# Approximate values from a learned model for known or invented materials (not first-principles results)

When Tl$_{2}$Ag$_{2}$TeS$_{3}$ (space group C2) is calculated with ML-r2SCAN and r2SCAN+rVV10, the electronic permittivity is 12.

We ran ML-HSEsol on BeNa$_{2}$SiSe$_{4}$ (space group Pc) and found that its electronic permittivity is 4.5.

We ran ML-r2SCAN+U and HSE06 on NiMg$_{31}$O$_{32}$ (space group Pm-3m) and found that its electronic permittivity is 3.0.

When GaCdSbS (space group R3m) is calculated with ML-r2SCAN and r2SCAN+rVV10, the electronic permittivity is 9.

We ran ML-r2SCANh on RbCs$_{3}$Ge$_{2}$Se$_{6}$ (space group P-1) and found that its electronic permittivity is 3.8.

We ran ML-HSE06 on LiPRb2S4 (space group P-1) and found that its electronic permittivity is 3.4.

When Sr2ZrMoO6 (space group I4/mmm) is calculated with ML-r2SCAN+U and HSE06, the electronic permittivity is 4.7.

We ran ML-HSE06+D3 on InSeBr (space group R3m) and found that its electronic permittivity is 5.5.

When ReScMgN$_{4}$ (space group P4$_{1}$22) is calculated with ML-HSE06, the electronic permittivity is 6.5.

When LaO2Pd (space group Pna21) is calculated with ML-HSE06, the electronic permittivity is 6.2.

We ran ML-r²SCAN on Pd$_{3}$Sn$_{10}$Fe$_{9}$Nb$_{10}$ (space group I-4) and found that its electronic permittivity is 26.

When NiTi7O16 (space group I-4m2) is calculated with ML-r²SCAN, the electronic permittivity is 7.4.

When Y$_{15}$GdO$_{24}$ (space group C2) is calculated with ML-r²SCAN, the electronic permittivity is 3.8.

We ran ML-r²SCAN on K3Sc(SbO4)2 (space group R32) and found that its electronic permittivity by r2SCAN is 3.0.

When AlPSe$_{3}$S (space group P-1) is calculated with ML-r2SCAN and r2SCAN+rVV10, the electronic permittivity is 5.3.

When Mn$_{2}$S$_{3}$O$_{8}$ (space group C2/c) is calculated with ML-HSE06, the electronic permittivity is 2.8.